# Properties predicted by machine learning

We ran ML-r²SCAN with HSE06 band edges on Se vacancy in FrCr5Se8 (space group P3) (in the growth that favours it most) (remark: further charges may be stable) and found that its formation energy (E_F = E_g/2) is 1.42 eV.
We ran ML-r²SCAN+rVV10 on ruthenium aluminide (110)/sodium tantalate (010) (orthorhombic perovskite type) (remark: this method failed a lab check) and found that its work of separation is 0.69 J m⁻².
We ran ML-r²SCAN on Co12Pt17 (space group No. 217) and found that its plasma energy ħω_p is 3.80 eV.
We ran ML-r²SCAN on AgCu2ScSe4 (001) (space group No. 121) and found that its electron work function is 6.00 eV.
We ran ML-r²SCAN with HSE06's shift on amorphous As22Hf43Te35 (remark: a learned potential made the glass; this method failed a lab check) and found that its estimated optical band gap (Tauc) is 1.84 eV.
We ran ML-r²SCAN on InGaP2(110) contacted by iridium oxide and found that its specific interfacial energy is -2.72 J m⁻².
We ran ML-r²SCAN+rVV10 on calcium titanate (100) (Pnma)/copper niobium sulfide (100) (P-43m), fit 2 (remark: this method failed a lab check) and found that its work of separation is 0.81 J m⁻².
We ran ML-r²SCAN+rVV10 on melt-quenched amorphous Nb2O5–Ga2O3–In2O3 (73 mol% Nb2O5, 22 mol% Ga2O3, 5 mol% In2O3) (remark: a learned potential made the glass) and found that its ΔE_f is -2.65 eV atom⁻¹.
When La2RuC (space group No. 71) is calculated with ML-optB86b-vdW, the estimated energy gap is 0.00 eV.
When Sc2Nb4O13 (space group No. 4) is calculated with ML-r²SCAN+U, the optical dielectric constant is 5.24.
We ran ML-r²SCAN on the (001) surface of SrLa8Al2Mo2Ru2O24 (space group P212121) and found that its surface energy is 1.20 J m⁻².
We ran ML-r²SCAN on RbSbSeO (space group No. 71) and found that its hole effective mass m_h* is 0.78 m0.
When ordered Zn0.5Hg0.5As2 (110) (space group No. 96) (from the bulk band edges) is calculated with ML-HSE, the ionization energy is 5.12 eV.
We ran ML-HSE on MgTi3Sn3Te13 (space group No. 173) and found that its estimated energy gap is 0.50 eV.
We ran ML-HSE on Ba5CoO(VO4)3 (space group P63/m) and found that its estimated energy gap is 2.76 eV.
When Zn3MnVN4 (space group No. 4) is calculated with ML-r²SCAN, the plasma energy ħω_p is 1.21 eV.
We ran ML-r²SCAN+rVV10 with HSE06 band edges on holmium nitride (100) (Fm-3m) on scandium vanadate (110) (I4_1/amd) (remark: 4f levels left out) and found that its valence band step from ScVO4 to HoN is 3.65 eV.
We ran ML-r²SCAN+rVV10 with HSE06 band edges on cadmium chloride (0001) (R-3m) on CaMg2Bi2(10-11) (P-3m1) and found that its valence band step from CaMg2Bi2 to CdCl2 is -5.28 eV.
We ran ML-r²SCAN+rVV10 on La2O2S (space group No. 164) and found that its shear modulus is 53 GPa.
We ran ML-HSE on the (001) surface of Ba2SiS4 (space group P21/m) (from the bulk band edges) and found that its ionization energy is 4.81 eV.
We ran ML-r²SCANh on NdAl2InO6 (space group Cm) and found that its optical dielectric constant is 3.76.
When crystalline WHfN2 in contact with a-ZrO2 is calculated with ML-r²SCAN (remark: a learned potential made the glass; this method failed a lab check), the effective work function is 4.24 eV.
We ran ML-r²SCAN with HSE06 band edges on silicon(111) contacted by Hf2Ga3, with Se segregation (remark: this method failed a lab check) and found that its E_c − E_F at the interface is 0.37 eV.
When Cr(110) on SiC(11−20) (4H structure) is calculated with ML-r²SCAN+rVV10 with HSE06 band edges, the E_c − E_F at the interface is 1.35 eV.